Surrogate-model predictions

zinc-blende ZnSe, iron hopping between interstitial positions, q = 0 by surrogate DFT-HSE06 => migration barrier 0.56 eV
zinc-blende ZnTe, antimony hopping between interstitial positions, q = -1 by ML-DFT-r2SCAN => migration barrier 0.68 eV
wurtzite gallium nitride, germanium hopping between interstitial positions, q = 0 by ML-predicted DFT-r2SCAN => migration barrier 1.2 eV
TiO2 in I41/amd, F migration by the interstitial mechanism, anatase, charge +1 by estimated DFT-r2SCAN => migration barrier 1.55 eV
cuprite copper(I) oxide, silicon hopping between interstitial positions, q = +4 by ML-DFT-HSE06 => migration barrier 1.3 eV
zinc-blende gallium phosphide, fluorine hopping between interstitial positions, q = +1 by estimated DFT-HSE06 => migration barrier 1.96 eV
zinc-blende boron arsenide, V_B-mediated Zr_B diffusion, q = +1 by estimated DFT-HSE06 => migration barrier 4.01 eV
SiC in P63mc, Fe migration by the vacancy mechanism, 4H, on Si's site, paired with a vacancy of Si, charge -1 by surrogate DFT-r2SCAN => migration barrier 3.63 eV
garnet YAG, cobalt hopping between interstitial positions, q = +1 by surrogate DFT-HSE06 => migration barrier 0.65 eV
zinc-blende aluminum arsenide, V_As-mediated C_As diffusion, q = +2 by surrogate DFT-HSE06 => migration barrier 2.38 eV
θ-aluminum oxide, V_O-mediated As_O diffusion, q = +1 by estimated DFT-HSE06 => migration barrier 2.88 eV
ordered zinc-blende Si0.5Ge0.5, vanadium hopping between interstitial positions, q = +3 by estimated DFT-HSE06 => migration barrier 1.49 eV
GaAs in F-43m, S migration by the vacancy mechanism, zinc-blende, on As's site, paired with a vacancy of As, charge 0 by estimated DFT-r2SCAN => migration barrier 2.69 eV
zinc-blende indium phosphide, V_In-mediated Mo_In diffusion, q = -2 by surrogate DFT-HSE06 => migration barrier 1.92 eV
rhombohedral lithium tantalate, tungsten hopping between interstitial positions, q = +3 by surrogate DFT-HSE06 => migration barrier 2.74 eV
monoclinic zirconium dioxide, V_Zr-mediated Zn_Zr diffusion, q = -6 by ML-estimated DFT-r2SCAN => migration barrier 2.26 eV
rock-salt titanium nitride, V_N-mediated W_N diffusion by estimated DFT-r2SCAN => migration barrier 3.74 eV
zinc-blende cadmium telluride, V_Cd-mediated Sn_Cd diffusion, q = -2 by ML-predicted DFT-r2SCAN => migration barrier 1.37 eV
orthorhombic nickel monosilicide, V_Ni-mediated S_Ni diffusion by estimated DFT-r2SCAN => migration barrier 2.13 eV
ordered zinc-blende In0.5Ga0.5As, aluminum hopping between interstitial positions, q = +1 by ML-DFT-r2SCAN => migration barrier 0.93 eV
diamond-cubic germanium, carbon hopping between interstitial positions, q = +2 by surrogate DFT-HSE06 => migration barrier 0.73 eV
bixbyite scandia, fluorine hopping between interstitial positions, q = -1 by ML-DFT-r2SCAN => migration barrier 1.78 eV
fcc iridium, V_Ir-mediated Zn_Ir diffusion by ML-predicted DFT-r2SCAN => migration barrier 2.33 eV
bulk 2H-molybdenum disulphide, beryllium hopping between interstitial positions, q = 0 by ML-estimated DFT-HSE06 => migration barrier 0.97 eV
rutile tin dioxide, bromine hopping between interstitial positions, q = -1 by surrogate DFT-r2SCAN => migration barrier 0.39 eV
fluorite-type cobalt disilicide, V_Co-mediated O_Co diffusion by ML-DFT-r2SCAN => migration barrier 2.88 eV
zinc-blende gallium antimonide, beryllium hopping between interstitial positions, q = +2 by ML-DFT-HSE06 => migration barrier 0.45 eV
ZnO in P63mc, P migration by the interstitial mechanism, wurtzite, charge -1 by ML-DFT-r2SCAN => migration barrier 1.14 eV
fluorite-type nickel disilicide, V_Ni-mediated Cd_Ni diffusion by ML-predicted DFT-r2SCAN => migration barrier 3.35 eV
diamond-cubic silicon, V_Si-mediated Ru_Si diffusion, q = +2 by ML-estimated DFT-r2SCAN => migration barrier 1.9 eV
α-quartz germania, antimony hopping between interstitial positions, q = +1 by ML-predicted DFT-r2SCAN => migration barrier 0.85 eV
zinc-blende ZnS, fluorine hopping between interstitial positions, q = -1 by ML-predicted DFT-r2SCAN => migration barrier 1.24 eV